Rb2ReCl6 [Fm-3m] | ML-r2SCAN+rVV10 shifted to the HSE06 gap | threshold energy for direct absorption of 10 per micrometer: 3.7 eV
cubic Cs2AgCeBr6 [#225] | ML-r2SCAN+rVV10 shifted to the HSE06 gap | threshold energy for direct absorption of 10 per micrometer: 6.2 eV
NaScTl3SbBr10 [P-1] | ML-r2SCAN+rVV10 shifted to the HSE06 gap | threshold energy for direct absorption of 10 per micrometer: 3.6 eV
cubic CsCaH3 [#221] | ML-r2SCAN+rVV10 shifted to the HSE06 gap | threshold energy for direct absorption of 10 per micrometer: 4.7 eV
tetragonal CoTi3Sn2(PS4)6 [#81] | ML-r2SCAN+U shifted to the HSE06 gap | threshold energy for direct absorption of 10 per micrometer: 2.1 eV
trigonal RbBaLaH6 [#143] | ML-r2SCAN shifted to the HSE06 gap | threshold energy for direct absorption of 10 per micrometer: 4.4 eV
MnH29C36O7 [P-1] | ML-r2SCAN+rVV10 shifted to the HSE06 gap | threshold energy for direct absorption of 10 per micrometer: 3.7 eV
K3InF6 [Pn-3] | ML-r2SCAN shifted to the HSE06 gap with spin–orbit coupling | threshold energy for direct absorption of 10 per micrometer: 8.3 eV
triclinic Ni7Ga2O10 [#1] | ML-r2SCAN+U shifted to the HSE06 gap | threshold energy for direct absorption of 10 per micrometer: 4.6 eV
monoclinic CuAu2GaO6 [#15] | ML-r2SCAN+rVV10 shifted to the HSE06 gap | threshold energy for direct absorption of 10 per micrometer: 2.2 eV
Cs2ZrI2Br4 [I4/mmm] | ML-r2SCAN+rVV10 shifted to the HSE06 gap | threshold energy for direct absorption of 10 per micrometer: 3.5 eV
monoclinic Na2SiS3 [#14] | ML-r2SCAN shifted to the HSE06 gap | threshold energy for direct absorption of 10 per micrometer: 5.0 eV
ThSe2Cl2 [C2/m] | ML-r2SCAN+rVV10 shifted to the HSE06 gap | threshold energy for direct absorption of 10 per micrometer: 3.3 eV
orthorhombic CdSnGe2Se2S2 [#36] | ML-r2SCAN+rVV10 shifted to the HSE06 gap | threshold energy for direct absorption of 10 per micrometer: 2.2 eV
tetragonal K3Mg2Al3Te8 [#81] | ML-r2SCAN+rVV10 shifted to the HSE06 gap | threshold energy for direct absorption of 10 per micrometer: 3.6 eV
Sr6Y2C3I3N12 [R32] | ML-r2SCAN shifted to the HSE06 gap | threshold energy for direct absorption of 10 per micrometer: 2.1 eV